Machine-learning estimates, not calculations

We ran ML-estimated r²SCAN+rVV10 on the Cu₃Ge (001) [Pmmn]/LaPd₃ (100) [Pm3̄m] interface and found that its work per unit area to separate the interface into two free surfaces is 2.9 J/m^2.

We ran ML-estimated r²SCAN+rVV10 on the NbRu (111) [P4/mmm]/FeNi₃ (110) [Pm3̄m] interface and found that its work per unit area to separate the interface into two free surfaces is 4.68 J/m^2.

When P4/mmm Ba2Nb5O9(001) on Pbam PbZrO3(001) is calculated with ML-estimated r²SCAN+rVV10 (remark: this method failed a lab check: work of separation), the work per unit area to separate the interface into two free surfaces is 2.61 J/m^2.

When Pmmn Cu3Ge(001) on I-42d SiO2(101) is calculated with ML-estimated r²SCAN+rVV10 (remark: this method failed a lab check: work of separation), the work per unit area to separate the interface into two free surfaces is 1.64 J/m^2.

When the Mo₅Ge₃ (100) [I4/mcm]/LaSn₃ (100) [Pm3̄m] interface is calculated with ML-estimated r²SCAN+rVV10, the work per unit area to separate the interface into two free surfaces is 2.17 J/m^2.

We ran ML-estimated r²SCAN+rVV10 on F-43m DyNiSb(110) on Fm-3m K2O(110) and found that its work per unit area to separate the interface into two free surfaces is 1.82 J/m^2.

We ran ML-estimated r²SCAN+rVV10 on the Cu₃Sn (100) [Pmmn]/ZnV₂O₆ (201) [C2/m] interface (remark: this method failed a lab check: work of separation) and found that its work per unit area to separate the interface into two free surfaces is 0.77 J/m^2.

We ran ML-estimated r²SCAN+rVV10 on the ScF₃ (110) [Pm3̄m]/Ba₃MgNb₂O₉ (112̄0) [P3̄m1] interface and found that its work per unit area to separate the interface into two free surfaces is 1.85 J/m^2.

We ran ML-estimated r²SCAN+rVV10 on the NbRu (111) [P4/mmm]/Mo₂N (100) [I4₁/amd] interface and found that its work per unit area to separate the interface into two free surfaces is 4.19 J/m^2.

When the Ca (110) [Fm3̄m]/TiIr₃ (100) [Pm3̄m] interface is calculated with ML-estimated r²SCAN+rVV10, the work per unit area to separate the interface into two free surfaces is 3.09 J/m^2.

When La (111)/Ti-ended Ti₅Si₃ (101̄1) is calculated with ML-estimated r²SCAN+rVV10 (remark: this method has passed no lab check, and failed one on pairs that react), the reversible work per unit area to separate the interface into two free surfaces is 2.6 J/m^2.

We ran ML-estimated r²SCAN+rVV10 on the Mg (101̄0) [P6₃/mmc]/MgGeAs₂ (100) [I4̄2d] interface (remark: this method failed a lab check: work of separation) and found that its work per unit area to separate the interface into two free surfaces is 1.33 J/m^2.